RuGeO4 in C2/m by ML-DFT-r2SCAN → estimated band gap 0.4 eV
triclinic AsBi3Ca3InRb3 in P1 by ML-r2SCAN+rVV10 → estimated band gap 1.0 eV